Learned estimates of DFT results for known or invented materials (not simulated directly).

ML-r2SCAN run on La2Cu3ZnGa4 (space group P-4m2) finished: bulk modulus = 90 GPa
ML-r²SCAN+rVV10 run on P63mc GaN(11-20) on I4/mmm Bi2O2Se(103) (remark: this method failed a lab check) finished: work of separation = 1.21 J/m²
ML-HSE06 run on orthorhombic InMg2PN4 (space group Pmn2_1), substitutional carbon impurity at the nitrogen site (remark: further charges may be stable) finished: transition level above valence band (0/-1) = 1.88 eV
ML-r²SCAN+rVV10 with HSE06 band edges run on triclinic HfZrO4 (101) [baddeleyite (-101)] deposited on cubic SrTiO3 (110) finished: valence offset (film less substrate) = -0.15 eV
ML-r²SCAN, from the Fermi surface run on NiTh2Te6 (space group Pm) finished: mean plasma frequency = 2.11 eV
ML-r2SCAN run on monoclinic CoMn9S3N7 (space group Cm) finished: energy of formation = -0.57 eV per atom
ML-HSE06 run on trigonal Zr3ThS8 (space group P-3m1), (0001) surface, from the bulk band edges finished: ionization potential = 7.04 eV
ML-r²SCAN+rVV10 with HSE06 band edges run on CaO (001) covered by CoAl (110) finished: electron barrier = 2.87 eV
ML-r2SCAN run on crystalline Ti3MoN4/a-HfSiO4 stack (remark: a learned potential made the glass; this method failed a lab check) finished: effective work function = 4.00 eV
ML-r2SCAN run on cubic AuPt4KB2 (space group I-43d) finished: energy of formation = -0.20 eV per atom
ML-r²SCAN+U+rVV10 run on CsMgSnCl5 (space group C2/c) finished: mean electron mass = 1.09 electron masses
ML-r2SCAN run on rhombohedral Pd7SiBi13 (space group R3) finished: energy of formation = -0.18 eV per atom
ML-r2SCAN run on hexagonal ZnIn5 (space group P-62m) finished: bulk modulus = 43.7 GPa
ML-r2SCAN run on tetragonal Ga2IrRhY (space group I-4m2), (112) surface finished: work function = 4.34 eV
ML-r²SCAN, quasi-harmonic to first order run on tetragonal NiZr2Sb3 (space group P-4m2) finished: mean linear thermal expansion at 300 K by r2SCAN = 11.0 10⁻⁶/K
an ML model of a dielectric-dependent hybrid + spin-orbit coupling run on BaTiO3/BaZr0.25Ti0.75O3 heterojunction, coherently strained to (001)-oriented SrTiO3 (remark: this method failed a lab check) finished: electron barrier from the first layer into the second = -0.11 eV
ML-r2SCAN run on orthorhombic Sn7Zr3O20 (space group Cmmm), (201) surface finished: ionization potential = 7.34 eV
ML-r2SCAN run on orthorhombic Ta2Pt2La (space group Fddd) (remark: without LO-TO splitting) finished: top optical phonon = 216 cm⁻¹
ML-r2SCAN run on HfNbNi2 (space group Pm) finished: bulk modulus = 180 GPa
ML-r2SCAN run on Y3CuSb2 (space group Pnma), (001) surface finished: surface energy = 0.91 J/m²
ML-r²SCAN+rVV10 run on triclinic C36H16N4O2 (space group P-1) finished: hole mass = 4.0 m_e
an ML model of a learned potential run on a-GeSbTeSe (atomic ratio Ge:Sb:Te:Se = 43:14:28:15) finished: density = 5.28 g/cm³
ML-r2SCAN run on monoclinic Mg3ScCsO8 (space group Cm), (20-1) surface finished: surface energy = 0.49 J/m²
ML-r2SCAN run on cubic TaTi3Te2O (space group Fd-3m) finished: energy of formation = -1.06 eV per atom